Surrogate-model predictions (not first-principles results).

compound	space group	system	functional	remark	result
In₂TaPt₉	P4/mmm, #123	-	ML-r²SCAN	-	predicted band gap 0.00 eV
double-layer Ta₂PtSe₆	-	-	ML-r2SCAN+rVV10	this method failed a lab check	work of separation W_sep 0.343 J/m^2
amorphous Si51Al33Y9Ti7 oxynitride with 9% N	-	-	ML-HSE	a learned potential made the glass	predicted E_gap (incl. tail states) 4.04 eV
Ru	P6₃/mmc, #194	dilute-limit W incorporation	ML-r²SCAN	-	E_sol relative to the pure solute element -0.19 eV
Si₁₁H₇N	P2₁, #4	-	ML-r2SCAN+rVV10	-	average electron effective mass 0.84 m_e
P4/nmm BiOI(001) on P42/mnm MnO2(100)	-	-	ML-r2SCAN+rVV10 with HSE06 band edges	-	VBM of BiOI relative to MnO₂ 0.87 eV
copper containing dissolved nitrogen at 450 kelvin	-	-	ML-r²SCAN	-	intergranular segregation free energy -0.66 eV
amorphous aluminum zirconium lanthanum oxynitride (Al₀.₅Zr₀.₂₇La₀.₂₃O₀.₇₆₇N₀.₅₇₉)	-	-	ML-r2SCAN with HSE06's shift	a learned potential made the glass; this method failed a lab check	predicted Tauc bandgap Eg 3.63 eV
IrTe₂–1L-HfSe₂ interface	-	-	ML-r2SCAN+rVV10	-	work per unit area to rigidly separate the interface 0.28 J/m^2
amorphous Si40Ti36Mg16Y8 oxynitride with 6% N	-	-	ML-r²SCAN	a learned potential made the glass	predicted E_gap (incl. tail states) 2.75 eV
a-Si₀.₄₆P₀.₂₅B₀.₂₂Al₀.₀₇Ox	-	-	ML-r²SCAN	a learned potential made the glass	static dielectric constant 4.02
AuGaCr₄S₈	F4̄3m, #216	Au on the Cr site (Au_Cr), in the growth that favours it most	ML-r2SCAN with HSE06 band edges	further charges may be stable	ΔHf (EF = E_VBM + Eg/2) 1.68 eV
Cs₂Y₂Te₃Se	P3m1, #156	Se vacancy defect (v_Se)	ML-r2SCAN with HSE06 band edges	further charges may be stable	donor level (1+/0) above Ev 1.81 eV
Nd₂BiSb	Pmc2₁, #26	-	ML-r2SCAN+rVV10	-	enthalpy of formation -1.26 eV per atom
Ti₂SeS₃	P3̄m1, #164	(0001) slab	ML-r2SCAN+rVV10	-	work function φ 5.89 eV
CsHfAsSe	P-1	-	ML-HSE	-	predicted band gap 0.82 eV